{"formula": "Li₃LaMg₃N₄", "sg": "P2₁, No. 4", "xc": "ML-r²SCAN", "hole mass [m_e]": 1.76}
{"formula": "KAlBi", "sg": "P2₁/c, No. 14", "xc": "ML-r2SCAN+rVV10, quasi-harmonic to first order", "mean linear thermal expansion at 300 K by r2SCAN [10⁻⁶/K]": 22.6}
{"formula": "crystalline AlTc gate electrode on amorphous HfSiO₄", "xc": "ML-r²SCAN", "remark": "a learned potential made the glass", "unrelaxed work of separation [J/m²]": 1.49}
{"formula": "Ni₀.₉Si₀.₀₆B₀.₀₄ metallic glass", "xc": "ML-r²SCAN", "remark": "a learned potential made the glass", "density [g/cm³]": 8.63}